Estimates, from a fitted model

Columns: ML-estimated static relative permittivity; ML-estimated melting point T_m [K]; ML-estimated volume modulus [gigapascals]
NbTiYO6: 25 2040 150
CaV0.5W0.5O3: 23 2090 170
Ta3Sr5SbO15: 26 2081 130
Sr3Ta2CoO9: 26 2177 160
AgTa0.49Nb0.51O3: 410 1611 150
MoReCl8O: 5.5 454 13
BaLaH2PO6: 11 1294 69
TiCa2O4: 40 2140 140
CsZn0.33W1.67O6: 16 1236 63
Ga2Y6Ca3S15: 15 1594 69
AgTa0.23As0.77O3: 15 1018 62
CuSr2Si2O7: 7.9 1847 100
Ca0.95Ba0.05Ga4O7: 10 1938 110
Ti0.25Zr0.25Hf0.25Sn0.23Pb0.02O2 (Pbcn): 28 1944 170
Ta3Ba5SbO15: 23 2013 120
SrHFO: 8 1119 44